Estimated by a model fitted to DFT

surrogate HSE06 gives the As_Be-C_Be pair in wurtzite BeO (remark: shallow levels aren't counted) a ε(+4/+3) − E_V of 1.32 eV.
ML-HSE06 gives a single Zn atom replacing Ca paired with an extra Cl atom between lattice sites at nearest-neighbour distance in fluorite CaF2 (remark: shallow levels aren't counted) a transition level for +1/0 relative to the VBM of 2.49 eV.
ML-estimated HSE06 predicts that Be on Si's site next to Ca on C's site in 4H-SiC (space group P63mc) (remark: shallow levels aren't counted) has a transition level above valence band (+3/+2) of 0 eV.
surrogate HSE06 predicts that the Si_C substitutional defect and a single K interstitial side by side in diamond (remark: shallow levels aren't counted) has a position of the +1/-1 level above the VBM of 5.27 eV.
surrogate HSE06 predicts that an extra, interstitial Fe atom beside a Si atom occupying a Hf site in monoclinic HfO2 (remark: shallow levels aren't counted) has a 0/-1 thermodynamic level (from VBM) of 4.77 eV.
ML-estimated HSE06 gives H at an interstitial site as a nearest neighbour of Hf substituting for Zn in wurtzite ZnO (remark: shallow levels aren't counted) a +3/+1 level relative to the VBM of 2.28 eV.
estimated HSE06 gives the 1NN complex of the Al-on-Zr substitution with substitutional Si on the O site in monoclinic ZrO2 (space group P21/c) (remark: shallow levels aren't counted) a -2/-3 level relative to the VBM of 3.76 eV.
ML-estimated HSE06 predicts that the nearest-neighbour configuration of Mg on the Al sublattice and C on the O sublattice in theta-Al2O3 (remark: shallow levels aren't counted) has a ε(-2/-3) referenced to the valence band edge of 5.32 eV.
ML-predicted HSE06 predicts that Cu on the La site next to a Be atom at an interstitial site in hexagonal La2O3 (remark: shallow levels aren't counted) has a transition level above valence band (0/-2) of 4.3 eV.
surrogate HSE06 gives interstitial Si paired with the Na interstitial at nearest-neighbour distance in diamond cubic Si (remark: shallow levels aren't counted) a location of ε(+3/+1) above the valence band edge of 0.16 eV.
ML-predicted HSE06 predicts that the Be_Si-F_N complex in Si2N2O (space group Cmc21) (remark: shallow levels aren't counted) has a +1/0 charge-state transition energy above the VBM of 0.6 eV.
estimated HSE06 predicts that a Be_Zr substitution beside an Al_Zr substitution in Hf0.5Zr0.5O2 in hafnia's polar orthorhombic form, with Hf and Zr in alternate (001) planes (remark: shallow levels aren't counted) has a ε(0/-1) − E_V of 1.24 eV.
ML-estimated HSE06 predicts that a nearest-neighbor pair of a Ti_Ga substitution and Mn at a Ga site in beta-Ga2O3 (space group C2/m) (remark: shallow levels aren't counted) has a ε(+1/0) above the valence band maximum of 2.32 eV.
ML-HSE06 predicts that substitutional Be on the Si site with B on the Si sublattice as its nearest neighbour in quartz (SiO2) (space group P3221) (remark: shallow levels aren't counted) has a position of the -1/-2 level above the VBM of 3.55 eV.
ML-HSE06 gives the Be-on-Hf substitution in the first coordination shell of Sc on the Hf sublattice in hafnon, HfSiO4 (remark: shallow levels aren't counted) a +1/0 level relative to the VBM of 0.49 eV.
surrogate HSE06 gives In at a site normally held by Ga next to a vacancy left by a missing Ga atom in α-GaN (remark: shallow levels aren't counted) a ε(-2/-3) referenced to the valence band edge of 2.25 eV.